Estimates, from a fitted model

# ML-estimated fundamental gap [eV]; ML-estimated ε_∞
Al0.64In0.13Au0.184Ga0.046N is 2.56, 5.6
Ru<sub>0.86</sub>Ir<sub>0.14</sub>Se<sub>2</sub> is 0.76, 16
barium metatantalate (BaTa<sub>2</sub>O<sub>6</sub>) is 3.65, 4.5
Ti<sub>6</sub>MnPr<sub>6</sub>S<sub>6</sub>O<sub>16</sub> is 1.72, 5.8
Be<sub>2</sub>Ca<sub>3</sub>O<sub>5</sub> is 6.94, 3.1
cubic MgZnSb (No. 216) is 0.51, 17
In<sub>0.2</sub>Tl<sub>0.8</sub>H<sub>12</sub>N<sub>3</sub>F<sub>6</sub> is 5.21, 2.3
Cu<sub>2</sub>Sn<sub>0.38</sub>Si<sub>0.62</sub>S<sub>3</sub> is 1.69, 7.5
PbZn<sub>3</sub>Ti<sub>4</sub>O<sub>12</sub> is 3.04, 5.7
CsH<sub>3</sub>Ti<sub>2</sub>O<sub>6</sub> is 3.76, 3.6
TiSrSiO<sub>5</sub> is 3.57, 4.0
N<sub>0.6</sub>Mn<sub>1.4</sub>Fe<sub>2</sub>O<sub>7</sub> is 1.74, 5.5
Li2Zn2Se3 (C2/c) is 3.00, 5.3
BaBiCuFeO5 is 1.66, 6.0
Al<sub>2</sub>Zn<sub>0.48</sub>Ni<sub>0.52</sub>O<sub>4</sub> is 4.55, 3.1
LuSeBrO<sub>3</sub> is 4.62, 3.5